Properties predicted by machine learning for real and hypothetical materials (not simulated directly).

| formula | symmetry | method | remark | result |
|---|---|---|---|---|
| non-crystalline Si$_{0.82}$La$_{0.18}$O$_{0.955}$N$_{0.637}$ | - | ML-r²SCAN with HSE06's shift | a learned potential made the glass; this method failed a lab check | predicted optical band gap (Tauc) 4.98 eV |
| KRb3Al4S6 | C2/m | ML-HSE | - | predicted E$_{gap}$ 2.79 eV |